Rough figures, taken from calculations and perturbed at random.

With exchange and correlation described by approximate r²SCAN with HSE06 band edges, the barrier height ΦBn for InAlAs2(001) contacted by indium (remark: this method failed a lab check: a barrier's change between two contacts on one III–V crystal; this method failed a lab check: a barrier's change between two nitrides or other such compounds on Si or Ge) is about 0.81 eV.
In approximate r²SCAN with HSE06 band edges, the barrier height ΦBn associated with Ru2Si on Si(111), with segregated F (remark: this method failed its lab check) is about 0.4 eV.
For AlGaN2(10-10) contacted by La3Sn7 (remark: this method failed its lab check), the approximate r²SCAN with HSE06 band edges barrier height ΦBn is 2.50 eV.
Evaluating the conduction band discontinuity ΔEc (positive if higher in Ta0.9Si0.1O2.45) for a film of amorphous Ta0.9Si0.1O2.45 on gallium nitride (remark: a learned potential made the glass; this method failed a lab check: barrier for electrons) with approximate r²SCAN with hybrid band edges gives 1.5 eV.
The short answer is that the approximate r²SCAN+rVV10 with HSE06 band edges barrier height ΦBn for tantalum nitride (10-10) [P-6m2]/tellurium(10-10) [P3_121] (remark: this method failed a lab check: a barrier's change between two metals on one substrate) is 0.10 eV.
Approximate r²SCAN with HSE06 band edges | O-terminated diamond(111) contacted by titanium disilicide (remark: this method failed its lab check) | barrier height ΦBn | about 3.6 eV
The table lists the approximate r²SCAN+rVV10 with HSE06 band edges barrier height ΦBn for zirconium(10-10) [P6_3/mmc]/4H silicon carbide (11-20) (remark: this method failed a lab check: a barrier's change between two metals on one substrate) as about 1.5 eV.
Going by approximate r²SCAN with HSE06 band edges, the barrier height ΦBn for O-terminated diamond(111) contacted by chromium (remark: this method failed its lab check) should be 1.8 eV.
With exchange and correlation described by approximate r²SCAN+rVV10 with HSE06 band edges, the barrier height ΦBn for lanthanum tristannide (110) [Pm-3m]/aluminum tantalate (010) [Pbcn] (remark: this method failed a lab check: a barrier's change between two metals on one substrate) is 0.1 eV.
The predicted barrier height ΦBn for tantalum phosphide (001) [I4_1md]/antimony selenide (100) [Pnma] (remark: this method failed a lab check: a barrier's change between two metals on one substrate), using approximate r²SCAN+rVV10 with HSE06 band edges, is 0.8 eV.
